{"compound": "ZnSe (100)/MgSiAs₂ (001) interface", "method": "ML-r2SCAN+rVV10 with HSE06 band edges", "VBM of ZnSe relative to MgSiAs₂ [eV]": -0.44}
{"compound": "CsS (101)/AlGaN₂ (100) [wurtzite (11-20)] interface", "method": "ML-r2SCAN+rVV10 with HSE06 band edges", "VBM of CsS relative to AlGaN₂ [eV]": 0.66}
{"compound": "Cu₂HgGeS₄ (110)/CsBr (100) interface", "method": "ML-r2SCAN+rVV10 with HSE06 band edges", "VBM of Cu₂HgGeS₄ relative to CsBr [eV]": 1.57}
{"compound": "cubic C (110)/InGa₃N₄ (010) [wurtzite (11-20)] interface", "method": "ML-r2SCAN+rVV10 with HSE06 band edges", "VBM of C relative to InGa₃N₄ [eV]": 0.68}
{"compound": "TmN (100)/Ba₂ZnSb₂ (010) interface", "method": "ML-r2SCAN+rVV10 with HSE06 band edges", "remark": "4f levels left out", "VBM of TmN relative to Ba₂ZnSb₂ [eV]": -0.77}
{"compound": "R-3 BiI3(0001) on R-3m NaN3(01-12)", "method": "ML-r2SCAN+rVV10 with HSE06 band edges", "VBM of BiI₃ relative to NaN₃ [eV]": -0.64}
{"compound": "Fm-3m PbSe(100) on Fm-3m GeTe(100)", "method": "ML-r2SCAN+rVV10 with HSE06 band edges", "VBM of PbSe relative to GeTe [eV]": -0.57}
{"compound": "PbZrO₃ (001)/PtGeSe (100) interface", "method": "ML-r2SCAN+rVV10 with HSE06 band edges", "VBM of PbZrO₃ relative to PtGeSe [eV]": -1.36}
{"compound": "SrBi₂Ta₂O₉ (110)/Ag₂ZnSiO₄ (010) interface", "method": "ML-r2SCAN+rVV10 with HSE06 band edges", "VBM of SrBi₂Ta₂O₉ relative to Ag₂ZnSiO₄ [eV]": -0.61}
{"compound": "cubic BN (110)/Ba₄Ta₂O₉ (0001) interface", "method": "ML-r2SCAN+rVV10 with HSE06 band edges", "VBM of BN relative to Ba₄Ta₂O₉ [eV]": -3.04}
{"compound": "ZnSiO₃ (110)/Cu₂HgSiSe₄ (110) interface", "method": "ML-r2SCAN+rVV10 with HSE06 band edges", "VBM of ZnSiO₃ relative to Cu₂HgSiSe₄ [eV]": -3.17}
{"compound": "cubic GaN (110)/BiTaO₄ (110) interface", "method": "ML-r2SCAN+rVV10 with HSE06 band edges", "VBM of GaN relative to BiTaO₄ [eV]": 1.25}
{"compound": "SiC (111)B [F4̄3m]/InSb (100) interface", "method": "ML-r2SCAN+rVV10 with HSE06 band edges", "VBM of SiC relative to InSb [eV]": -1.32}
{"compound": "LiTa₃O₈ (110)/MgMoO₄ (110) interface", "method": "ML-r2SCAN+rVV10 with HSE06 band edges", "VBM of LiTa₃O₈ relative to MgMoO₄ [eV]": -0.35}
{"compound": "C2/c Bi2Se3O10(100) on Pm-3m BaSnO3(100)", "method": "ML-r2SCAN+rVV10 with HSE06 band edges", "VBM of Bi₂Se₃O₁₀ relative to BaSnO₃ [eV]": -0.65}
{"compound": "C2/m In2Si2O7(110) on P-1 Ca2V2O7(001)", "method": "ML-r2SCAN+rVV10 with HSE06 band edges", "VBM of In₂Si₂O₇ relative to Ca₂V₂O₇ [eV]": -0.21}